# Estimates from a network trained on simulations for real and hypothetical materials

Compound & Symmetry & System & Functional & Remark & Result \\
\hline
F-43m DyNiSb(110) on P42/mnm CoF2(100), fit 2 & - & - & ML-r2SCAN+rVV10 with HSE06 band edges & 4f levels left out & VBO (DyNiSb relative to CoF$_{2}$) 2.84 eV \\
C10H15CaNO9P2 & P-1 & (001)-oriented surface, from the bulk band edges & ML-r2SCAN+rVV10 & - & ionization energy 6.66 eV \\
OsO$_{2}$ contact on diamond(100) & - & - & ML-r2SCAN with HSE06 band edges & this method failed a lab check & electron Schottky barrier 4.00 eV \\
Pt(110)/ML MoS$_{2}$ & - & - & ML-r2SCAN+rVV10 & - & unrelaxed separation energy per unit area 1.75 J/m2 \\
In$_{0.75}$Ga$_{0.25}$As$_{0.1875}$P$_{0.8125}$/GaAsSb (31.25% Sb) on InP(110) & - & - & ML-HSE06 + spin-orbit coupling & this method failed a lab check & VBO (In$_{0.75}$Ga$_{0.25}$As$_{0.1875}$P$_{0.8125}$ relative to GaAs$_{0.6875}$Sb$_{0.3125}$) -0.63 eV \\
MgZnO (25% Mg)/GaN on AlN(0001) & - & - & ML-HSE06 + spin-orbit coupling & this method failed a lab check & VBO (Mg$_{0.25}$Zn$_{0.75}$O relative to GaN) -0.14 eV \\
GaCd$_{2}$PuF$_{11}$ & Cmc2$_{1}$ & - & ML-r2SCAN+U & - & predicted E$_{g}$ 2.31 eV \\
cubic BP(111)B/orthorhombic Pb$_{2}$OClF(010) & - & - & ML-r2SCAN+rVV10 with HSE06 band edges & - & VBO (BP relative to Pb$_{2}$OClF) 1.34 eV \\